ML-r2SCAN+rVV10 with HSE06 band edges predicts that R3m InGaZnO4(11-20) on I-42d AgGaTe2(101) has a valence band offset (InGaZnO$_4$ relative to AgGaTe$_2$) of -2.2 eV.
ML-r2SCAN+rVV10 with HSE06 band edges gives a Cmcm NaAlF$_4$ (010)/Fm-3m Mg$_2$Sn (111) stack, fit 3 a valence band offset (NaAlF$_4$ relative to Mg$_2$Sn) of -7.2 eV.
ML-r2SCAN+rVV10 with HSE06 band edges predicts that a R-3m KLuS$_2$ (0001)/P6$_3$/m Si$_3$N$_4$ (0001) stack has a valence band offset (KLuS$_2$ relative to Si$_3$N$_4$) of 1.4 eV.
ML-r2SCAN+rVV10 with HSE06 band edges predicts that an I4$_1$/amd NbBO$_4$ (100)/Fm-3m Cs$_2$ZrCl$_6$ (110) stack has a valence band offset (NbBO$_4$ relative to Cs$_2$ZrCl$_6$) of -0.3 eV.